Estimated by a model fitted to DFT

Q: What does ML-predicted HSE06 give for C_i diffusion in monoclinic zirconia in P21/c (q = +2)?
A: The migration barrier is 1.33 eV.

Task: estimate the ML-r2SCAN result for Br_i diffusion in rhombohedral lithium tantalate in R3c (q = +1).
Answer: migration barrier 1.34 eV

Q: What does ML-predicted HSE06 give for Ru migration by the interstitial mechanism in GaN in P63mc (wurtzite, charge 0)?
A: The migration barrier is 1.38 eV.

Q: What does surrogate HSE06 give for W migration by the interstitial mechanism in SnO2 in P42/mnm (rutile, charge +1)?
A: The migration barrier is 1.3 eV.

Q: What does ML-predicted r2SCAN give for N migration by the interstitial mechanism in GeO2 in P3121 (α-quartz, charge -3)?
A: The migration barrier is 1.44 eV.

Task: estimate the ML-estimated r2SCAN result for Cl_i diffusion in magnesium oxide (q = -1).
Answer: migration barrier 1.47 eV

Q: What does estimated r2SCAN give for vacancy-mediated Re diffusion on the Zn sublattice in zinc telluride (q = -1)?
A: The migration barrier is 1.7 eV.

Task: estimate the ML-predicted HSE06 result for Co_i diffusion in rutile titanium dioxide in P42/mnm (q = +1).
Answer: migration barrier 0.81 eV

Q: What does ML-r2SCAN give for vacancy-mediated Ga diffusion on the Pt sublattice in platinum?
A: The migration barrier is 1.21 eV.

Task: estimate the ML-HSE06 result for vacancy-mediated Br diffusion on the O sublattice in zircon-type hafnium silicate in I41/amd (q = +3).
Answer: migration barrier 3.22 eV

Task: estimate the ML-r2SCAN result for Hf_i diffusion in zinc blende boron arsenide in F-43m (q = +1).
Answer: migration barrier 2.78 eV

Task: estimate the ML-estimated r2SCAN result for P migration by the vacancy mechanism in AlN in P63mc (wurtzite, on N's site, paired with a vacancy of N, charge +3).
Answer: migration barrier 3.39 eV

Q: What does estimated HSE06 give for vacancy-mediated Si diffusion on the Al sublattice in aluminum arsenide (q = -2)?
A: The migration barrier is 2.41 eV.

Task: estimate the surrogate r2SCAN result for N_i diffusion in bixbyite scandium oxide in Ia-3 (q = +1).
Answer: migration barrier 1.75 eV

Q: What does ML-predicted r2SCAN give for vacancy-mediated H diffusion on the Si sublattice in 3C-silicon carbide in F-43m (q = +1)?
A: The migration barrier is 3.81 eV.

Q: What does surrogate HSE06 give for S_i diffusion in θ-alumina in C2/m (q = +2)?
A: The migration barrier is 0.76 eV.